Output of a DFT surrogate (not calculations)

[ML-r²SCAN] cubic Al₃₂AsN₃₁ (P-43m, No. 215): heat of formation = -1.5 eV atom⁻¹
[ML-HSE06] Ba2Sn3Bi2 (C2/m): heat of formation = -0.5 eV atom⁻¹
[ML-r²SCAN] tetragonal Ta₃Nb₃Cr₂Ru (I4/mmm, No. 139): heat of formation = -0.1 eV atom⁻¹
[ML-r²SCAN] monoclinic Mg₂AgIn (P2₁/m, No. 11): heat of formation = -0.1 eV atom⁻¹
[ML-r²SCAN] monoclinic Rb₃Er₂SbS₆ (C2/m, No. 12): heat of formation = -1.7 eV atom⁻¹
[ML-r2SCAN+rVV10] monoclinic Ca₃Hf₄Si₂Te₅As₅ (P2₁/c, No. 14): heat of formation = -1.1 eV atom⁻¹
[ML-GGA-PBEsol] Sc4Ag3SbN4 (P4/mmm): heat of formation = -1.2 eV atom⁻¹
[ML-HSE06] orthorhombic Zn₂ZrO₄ (Pnma, No. 62): heat of formation = -2.3 eV atom⁻¹
[ML-r2SCAN+rVV10] CsPb2I5 (Cmmm): heat of formation = -1.0 eV atom⁻¹
[ML-rev-vdW-DF2] trigonal diniobium carbide (Nb₂C) (P-3m1, No. 164): heat of formation = -0.5 eV atom⁻¹
[ML-r²SCAN] Li3Cl2F (P-3m1): heat of formation = -2.4 eV atom⁻¹
[ML-r2SCAN+rVV10] monoclinic ordered CdSe₀.₂S₀.₈ (P2₁, No. 4): heat of formation = -0.8 eV atom⁻¹
[ML-r²SCAN] orthorhombic Sr₁₁Zr₆Mo₂O₂₆ (Ama2, No. 40): heat of formation = -3.3 eV atom⁻¹
[ML-r²SCAN] orthorhombic Sr₂MnSi (Amm2, No. 38): heat of formation = -0.2 eV atom⁻¹
[ML-r2SCAN+rVV10] tetragonal Mg₁₈Sc₂₂Ni₈Ge₂Pt (P4/mmm, No. 123): heat of formation = -0.3 eV atom⁻¹
[ML-r²SCAN] cubic NaY₃Se₄ (Pm-3m, No. 221): heat of formation = -2.0 eV atom⁻¹